Approximate values from a learned model for real and hypothetical materials (not calculations):

[ML-r²SCAN] C₈H₆O₅Pb [No. 14]: r²SCAN energy gap without spin-orbit interaction = 3.4 eV
[ML-r²SCAN] LuP₂S₆ [No. 84]: r²SCAN energy gap without spin-orbit interaction = 2.0 eV
[ML-r²SCAN] Sn₂InNa₂Cl₇ [No. 44]: r²SCAN energy gap without spin-orbit interaction = 2.2 eV
[ML-r²SCAN] SnN2Ca2 [C2/m]: r²SCAN energy gap without spin-orbit interaction = 0.5 eV
[ML-r²SCAN] barium indium tantalate (Ba₂InTaO₆) [No. 12]: r²SCAN energy gap without spin-orbit interaction = 4.8 eV
[ML-r²SCAN] Np₂Tl₂O₇ [No. 12]: r²SCAN energy gap without spin-orbit interaction = 1.2 eV
[ML-r²SCAN] AlNaH₂SBr₆ [No. 2]: r²SCAN energy gap without spin-orbit interaction = 3.7 eV
[ML-r²SCAN] WAlAmSrO₇ [No. 107]: r²SCAN energy gap without spin-orbit interaction = 0.5 eV